Within an ML model of a dielectric-dependent hybrid with spin–orbit coupling, the SrHfO3–SrGe0.5Zr0.5O3 heterointerface, pseudomorphic on GdScO3(001) (remark: this method failed a lab check) is found to have a conduction band offset ΔE_c (positive if lower in SrHfO3) of 0.27 eV.
the NaTaO3–KNbO3 heterointerface, pseudomorphic on Ba0.5Pb0.5SnO3(001) was studied in an ML model of a dielectric-dependent hybrid with spin–orbit coupling (remark: this method failed a lab check), where its conduction band offset ΔE_c (positive if lower in NaTaO3) equals -0.91 eV.
the β-Ga2O3–β-Al1.25In0.5Ga0.25O3 heterointerface, pseudomorphic on β-Ga2O3(001) was studied in an ML model of a dielectric-dependent hybrid with spin–orbit coupling (remark: this method failed a lab check), where its conduction band offset ΔE_c (positive if lower in β-Ga2O3) equals 0.44 eV.
the β-In0.5Al0.5GaO3–β-AlGaO3 heterointerface, pseudomorphic on β-Al1.5Ga0.5O3(001) was studied in an ML model of a dielectric-dependent hybrid with spin–orbit coupling (remark: this method failed a lab check), where its conduction band offset ΔE_c (positive if lower in β-Al0.5In0.5GaO3) equals 1.19 eV.
the PbHfO3–CaHfO3 heterointerface, pseudomorphic on Ca0.5Pb0.5Sn0.5Ti0.5O3(001) was studied in an ML model of a dielectric-dependent hybrid with spin–orbit coupling (remark: this method failed a lab check), where its conduction band offset ΔE_c (positive if lower in PbHfO3) equals 2.43 eV.
the BiIn0.5Sc0.5O3–LaInO3 heterointerface, pseudomorphic on KTaO3(001) was studied in an ML model of a dielectric-dependent hybrid with spin–orbit coupling (remark: this method failed a lab check), where its conduction band offset ΔE_c (positive if lower in BiSc0.5In0.5O3) equals 0.66 eV.
β-Al0.25In0.25Ga1.5O3/β-Al1.25Ga0.75O3 on β-Al0.25In0.25Ga1.5O3(001) was studied in an ML model of a dielectric-dependent hybrid with spin–orbit coupling (remark: this method failed a lab check), where its conduction band offset ΔE_c (positive if lower in β-Al0.25In0.25Ga1.5O3) equals 1.01 eV.
the KTaO3–BiSc0.75Al0.25O3 heterointerface, pseudomorphic on NdGaO3(001) was studied in an ML model of a dielectric-dependent hybrid with spin–orbit coupling (remark: this method failed a lab check), where its conduction band offset ΔE_c (positive if lower in KTaO3) equals 0.67 eV.
Within an ML model of a dielectric-dependent hybrid with spin–orbit coupling, PbTiO3/KTa0.75Nb0.25O3 on GdScO3(001) (remark: this method failed a lab check) is found to have a conduction band offset ΔE_c (positive if lower in PbTiO3) of -0.07 eV.
the NaTaO3–CaHfO3 heterointerface, pseudomorphic on Ba0.5Ca0.5Hf0.75Ge0.25O3(001) was studied in an ML model of a dielectric-dependent hybrid with spin–orbit coupling (remark: this method failed a lab check), where its conduction band offset ΔE_c (positive if lower in NaTaO3) equals 2.28 eV.
NaSbO3/Ca0.5Pb0.5Hf0.25Ge0.75O3 on LSAT(001) was studied in an ML model of a dielectric-dependent hybrid with spin–orbit coupling (remark: this method failed a lab check), where its conduction band offset ΔE_c (positive if lower in NaSbO3) equals 1.86 eV.
Within an ML model of a dielectric-dependent hybrid with spin–orbit coupling, the BiScO3–Sr0.5Ba0.5TiO3 heterointerface, pseudomorphic on Ba0.5Sr0.5ZrO3(001) (remark: this method failed a lab check) is found to have a conduction band offset ΔE_c (positive if lower in BiScO3) of -0.60 eV.